Estimates from a network trained on simulations for known or invented materials (not first-principles results)

| Compound | Symmetry | System | Functional | Remark | Result |
|---|---|---|---|---|---|
| Ag6P4Se9 | P1 | Se self-interstitial, growth conditions giving the lowest defect formation energy | ML-r2SCAN with HSE06 band edges | further charges may be stable | defect formation enthalpy with the Fermi energy at midgap 1.04 eV |
| ordered Zn0.5Cd0.5Se | P3m1 | Zn-on-Cd antisite defect, growth conditions giving the lowest defect formation energy | ML-r2SCAN+rVV10 with HSE06 band edges | further charges may be stable | defect formation enthalpy with the Fermi energy at midgap -0.02 eV |
| mullite-type Bi2Ga4O9 | - | H interstitial, growth conditions giving the lowest defect formation energy | ML-r2SCAN with HSE06 band edges | further charges may be stable | defect formation enthalpy with the Fermi energy at midgap 0.37 eV |
| Fe2GeSe3 | Cc | Se-on-Ge antisite defect, growth conditions giving the lowest defect formation energy | ML-r2SCAN with HSE06 band edges | further charges may be stable | defect formation enthalpy with the Fermi energy at midgap 1.47 eV |
| CuCdGaS3 | Cm | Dy dopant on a Cd site, growth conditions giving the lowest defect formation energy | ML-r2SCAN with HSE06 band edges | further charges may be stable | defect formation enthalpy with the Fermi energy at midgap 1.30 eV |
| ordered CdSe0.25S0.75 | Pmn2_1 | H interstitial | an ML model of the study of a defect (r2SCAN, against HSE06's band edges) | further charges may be stable | defect formation energy at mid-gap under the most favorable growth conditions 1.20 eV |
| Sr3RuTi2O9 | Pmm2 | O vacancy, in the growth that favours it most | ML-r2SCAN with HSE06 band edges | further charges may be stable | defect formation enthalpy with the Fermi energy at midgap 0.33 eV |
| barium indate | Ima2 | H interstitial, growth conditions giving the lowest defect formation energy | ML-r2SCAN with HSE06 band edges | further charges may be stable | defect formation enthalpy with the Fermi energy at midgap 0.21 eV |
| PbSnTe2 | R-3m | Cl interstitial | an ML model of the study of a defect (r2SCAN+rVV10, against HSE06's band edges) | further charges may be stable | defect formation energy at mid-gap under the most favorable growth conditions 1.61 eV |
| Cd4Te3Se | P-43m | Sb on Cd's site, in the growth that favours it most | ML-r2SCAN+rVV10 with HSE06 band edges | further charges may be stable | defect formation enthalpy with the Fermi energy at midgap 0.89 eV |
| silver aluminate | I-42d | Al-on-O antisite defect, growth conditions giving the lowest defect formation energy | ML-r2SCAN with HSE06 band edges | further charges may be stable | defect formation enthalpy with the Fermi energy at midgap 6.82 eV |
| cuspidine (Ca4Si2O7F2) | - | As dopant on a Si site, growth conditions giving the lowest defect formation energy | ML-r2SCAN with HSE06 band edges | further charges may be stable | defect formation enthalpy with the Fermi energy at midgap 0.89 eV |
| scandium(III) telluride | Fddd | Mg dopant on a Sc site, growth conditions giving the lowest defect formation energy | ML-r2SCAN+rVV10 with HSE06 band edges | further charges may be stable | defect formation enthalpy with the Fermi energy at midgap 0.13 eV |
| Ba4Cr2W3O16 | P-1 | La dopant on a Ba site, growth conditions giving the lowest defect formation energy | ML-r2SCAN with HSE06 band edges | further charges may be stable | defect formation enthalpy with the Fermi energy at midgap -0.45 eV |
| La3O4Br | Cmcm | vacancy on the O sublattice, growth conditions giving the lowest defect formation energy | ML-r2SCAN with HSE06 band edges | further charges may be stable | defect formation enthalpy with the Fermi energy at midgap -1.43 eV |
| BaYCuSe3 | Pnma | H interstitial | an ML model of the study of a defect (r2SCAN, against HSE06's band edges) | further charges may be stable | defect formation energy at mid-gap under the most favorable growth conditions 1.86 eV |
| Ag3NbSe2S2 | Cmm2 | Ti dopant on a Nb site, growth conditions giving the lowest defect formation energy | ML-r2SCAN+rVV10 with HSE06 band edges | further charges may be stable | defect formation enthalpy with the Fermi energy at midgap 0.15 eV |
| YAsP4 | P2_1/m | Cu interstitial | an ML model of the study of a defect (r2SCAN, against HSE06's band edges) | further charges may be stable | defect formation energy at mid-gap under the most favorable growth conditions 0.62 eV |
| scandium tungstate | Pba2 | Nb dopant on a W site, growth conditions giving the lowest defect formation energy | ML-r2SCAN with HSE06 band edges | further charges may be stable | defect formation enthalpy with the Fermi energy at midgap 1.74 eV |
| Mg4OSe3 | P-43m | Se-on-Mg antisite defect, growth conditions giving the lowest defect formation energy | ML-r2SCAN+rVV10 with HSE06 band edges | further charges may be stable | defect formation enthalpy with the Fermi energy at midgap 2.48 eV |
| Ga4SnS7 | Pc | F dopant on a S site, growth conditions giving the lowest defect formation energy | ML-r2SCAN with HSE06 band edges | further charges may be stable | defect formation enthalpy with the Fermi energy at midgap 0.86 eV |
| Zn3WO6 | Pa-3 | W on Zn's site, in the growth that favours it most | ML-r2SCAN with HSE06 band edges | further charges may be stable | defect formation enthalpy with the Fermi energy at midgap -1.70 eV |
| calcium orthovanadate | R-3m | Ir dopant on a Ca site, growth conditions giving the lowest defect formation energy | ML-r2SCAN with HSE06 band edges | further charges may be stable | defect formation enthalpy with the Fermi energy at midgap 1.94 eV |
| TmGd3O6 | R-3 | Pb on Gd's site, in the growth that favours it most | ML-r2SCAN with HSE06 band edges | further charges may be stable | defect formation enthalpy with the Fermi energy at midgap 0.61 eV |
| lanthanum vanadate | I4_1/amd | Sc dopant on a vanadium site | an ML model of the study of a defect (r2SCAN, against HSE06's band edges, with one trapped carrier's self-interaction removed) | further charges may be stable | defect formation energy at mid-gap under the most favorable growth conditions 2.98 eV |
| cation-ordered orthorhombic zinc titanium nitride | - | Hf dopant on a Ti site | an ML model of the study of a defect (r2SCAN, against HSE06's band edges) | further charges may be stable | defect formation energy at mid-gap under the most favorable growth conditions 0.39 eV |
| Na4WO5 | P-1 | Cl dopant on an O site, growth conditions giving the lowest defect formation energy | ML-r2SCAN with HSE06 band edges | further charges may be stable | defect formation enthalpy with the Fermi energy at midgap 0.75 eV |
| Sc2GeTe4 | C2/m | As on Te's site, in the growth that favours it most | ML-r2SCAN+rVV10 with HSE06 band edges | further charges may be stable | defect formation enthalpy with the Fermi energy at midgap 0.49 eV |
| SiI2 | P63/m | interstitial Cu | an ML model of the study of a defect (r2SCAN+rVV10, against HSE06's band edges) | further charges may be stable | defect formation energy at mid-gap under the most favorable growth conditions 1.25 eV |
| Cu2MgGeO4 | P2/c | Ag interstitial | an ML model of the study of a defect (r2SCAN, against HSE06's band edges) | further charges may be stable | defect formation energy at mid-gap under the most favorable growth conditions 3.63 eV |
| ordered InAs0.5P0.5 | P-4m2 | H interstitial | an ML model of the study of a defect (r2SCAN+rVV10, against HSE06's band edges) | further charges may be stable | defect formation energy at mid-gap under the most favorable growth conditions 1.39 eV |
| CsSn2Br5 | I4/mcm | H interstitial | an ML model of the study of a defect (r2SCAN+rVV10, against HSE06's band edges) | further charges may be stable | defect formation energy at mid-gap under the most favorable growth conditions 1.52 eV |